# Approximate values from a learned model for known or invented materials

Sr4GeSe5 in I4 (at 300 K) was studied in ML-r²SCAN+rVV10, where its isochoric heat capacity equals 1.38 MJ/(m³ K).